Machine-learning estimates, not calculations

At the ML-predicted r²SCAN+rVV10 level, Fm-3m PaAs(100) on C2/m Al2O3(100) (remark: this method failed a lab check: work of separation) shows a work of separation of 0.62 J/m². According to ML-predicted r²SCAN+rVV10, W (110)/W2C (111) (remark: this method has passed no lab check, and failed one on pairs that react) has a work of separation of 4.83 J/m². According to ML-predicted r²SCAN+rVV10, Ba (110)/Sc-terminated ScB2 (11−21) (remark: this method has passed no lab check, and failed one on pairs that react) has a work of separation of 1.15 J/m². According to ML-predicted r²SCAN+rVV10, C2/m NbSb2(10-1) on P-6m2 ZrTe(10-10) has a work of separation of 0.67 J/m². According to ML-predicted r²SCAN+rVV10, a film of Co2Si (101) (Pnma) on Si (110) (Fd-3m) (remark: this method failed a lab check: work of separation) has a work of separation of 3.91 J/m². According to ML-predicted r²SCAN+rVV10, I4/mmm Pt2Si(100) on I41/a BaWO4(001) (remark: this method failed a lab check: work of separation) has a work of separation of 0.56 J/m². At the ML-predicted r²SCAN+rVV10 level, a film of Pd (100) (Fm-3m) on BiOCl (001) (P4/nmm) (remark: this method failed a lab check: work of separation) shows a work of separation of 0.78 J/m². At the ML-predicted r²SCAN+rVV10 level, a film of PtSi (100) (Pnma) on PbI2 (0001) (P63mc) [4H polytype] (remark: this method failed a lab check: work of separation) shows a work of separation of 0.3 J/m². According to ML-predicted r²SCAN+rVV10, a film of Ir2Si (001) (Pnma) on Ir3Si (101) (I4/mcm) has a work of separation of 4.19 J/m². According to ML-predicted r²SCAN+rVV10, a film of Au (100) (Fm-3m) on SrHg (111) (Pm-3m) has a work of separation of 2.08 J/m². At the ML-predicted r²SCAN+rVV10 level, a film of TmIn3 (110) (Pm-3m) on Lu2Si2O7 (010) (C2/m) (remark: this method failed a lab check: work of separation) shows a work of separation of 1.43 J/m². According to ML-predicted r²SCAN+rVV10, Cmcm VB(001) on Pmmn RuB2(100) has a work of separation of 5.03 J/m². At the ML-predicted r²SCAN+rVV10 level, P63/mmc Ti(0001) on P21212 Pd7Se4(010) shows a work of separation of 4.17 J/m². According to ML-predicted r²SCAN+rVV10, Pm-3m LaCd(100) on Pnma TiB(210) has a work of separation of 2.57 J/m². At the ML-predicted r²SCAN+rVV10 level, Fm-3m Pt(100) on Pnma ZrPtGe(001) shows a work of separation of 4.53 J/m². According to ML-predicted r²SCAN+rVV10, Im-3m V(100) on Cmce KO(010) (remark: this method failed a lab check: work of separation) has a work of separation of 0.54 J/m². At the ML-predicted r²SCAN+rVV10 level, P63/mmc Ti2AlN(0001) on Pna21 LiB3O5(100) (remark: this method failed a lab check: work of separation) shows a work of separation of 1.62 J/m². At the ML-predicted r²SCAN+rVV10 level, a film of Cu (111) (Fm-3m) on RbLuS2 (0001) (R-3m) (remark: this method failed a lab check: work of separation) shows a work of separation of 0.41 J/m². According to ML-predicted r²SCAN+rVV10, I-4 Zr3Te(110) on Fm-3m PrH2(110) has a work of separation of 2.05 J/m². According to ML-predicted r²SCAN+rVV10, a film of YIr2 (100) (Fd-3m) on ScSb (100) (Fm-3m) has a work of separation of 2.32 J/m². According to ML-predicted r²SCAN+rVV10, F-43m NiMnSb(111) on I4/mmm TiH2(101) has a work of separation of 2.33 J/m². According to ML-predicted r²SCAN+rVV10, a film of FeRh (100) (Pm-3m) on PrMg2 (100) (Fd-3m) has a work of separation of 3.15 J/m². According to ML-predicted r²SCAN+rVV10, a film of Ni3Sn4 (20-1) (C2/m) on LuIr2 (100) (Fd-3m) has a work of separation of 3.15 J/m². According to ML-predicted r²SCAN+rVV10, Pm-3m HfRu(111) on I4/mmm In(101) has a work of separation of 3.42 J/m². At the ML-predicted r²SCAN+rVV10 level, a film of ZnF2 (110) (P42/mnm) on MgCl2 (0001) (P-3m1) shows a work of separation of 0.21 J/m². At the ML-predicted r²SCAN+rVV10 level, a film of LaAsTe (001) (Pnma) on ZnS (110) (F-43m) shows a work of separation of 0.62 J/m². According to ML-predicted r²SCAN+rVV10, a film of TaSb2 (001) (C2/m) on GaAs (100) (F-43m) (remark: this method failed a lab check: work of separation) has a work of separation of 2 J/m². According to ML-predicted r²SCAN+rVV10, a film of CuAu3 (100) (Pm-3m) on InP (110) (F-43m) (remark: this method failed a lab check: work of separation) has a work of separation of 1.75 J/m². According to ML-predicted r²SCAN+rVV10, Fddd TiSi2(001) on Fm-3m LaH2(111) has a work of separation of 1.93 J/m². According to ML-predicted r²SCAN+rVV10, P63/mmc Ti2AlC(0001) on P6/mmm SrAg5(0001) has a work of separation of 3.04 J/m². According to ML-predicted r²SCAN+rVV10, I41md NbP(001) on Im-3 IrAs3(100) (remark: this method failed a lab check: work of separation) has a work of separation of 3.22 J/m². According to ML-predicted r²SCAN+rVV10, a film of PrB6 (111) (Pm-3m) on Sn (101) (I41/amd) has a work of separation of 1.01 J/m².